Machine-learning estimates, not calculations

* α-germanium, Li_i–S_Ge center: ML-predicted HSE06 pairing energy (E_F at the VBM, > 0 is attractive) -0.13 eV
* theta-aluminum oxide, P_Al–Cl_O center: surrogate HSE06 pairing energy (E_F at the VBM, > 0 is attractive) -0.92 eV
* molybdenite (molybdenum disulphide) [P6_3/mmc, No. 194], Mo_i–Sc_Mo center: estimated HSE06 pairing energy ((Sc_Mo-Mo_i)⁰ from Sc_Mo²⁻ + Mo_i²⁺, > 0 is attractive) 2.26 eV
* polar orthorhombic hafnia [Pca2_1, No. 29], Zr_Hf–W_Hf center: ML-predicted HSE06 pairing energy ((W_Hf-Zr_Hf)⁺ from W_Hf⁺ + Zr_Hf⁰, > 0 is attractive) 0.03 eV
* cassiterite (tin dioxide), Be_i–C_O center: surrogate HSE06 pairing energy ((C_O-Be_i)⁰ from C_O⁻ + Be_i²⁺ + e⁻, > 0 is attractive) 1.77 eV
* zincblende silicon carbide, La_Si–C_Si center: ML-estimated HSE06 pairing energy (E_F at the VBM, > 0 is attractive) 1.21 eV
* β-gallium(III) oxide, Ni_i–Mo_Ga center: estimated HSE06 pairing energy ((Mo_Ga-Ni_i)⁴⁺ from Mo_Ga²⁺ + Ni_i²⁺, > 0 is attractive) -1.48 eV
* wurtzite gallium nitride, K_i–Al_Ga center: ML-predicted HSE06 pairing energy ((Al_Ga-K_i)⁺ from Al_Ga⁰ + K_i⁺, > 0 is attractive) 0.05 eV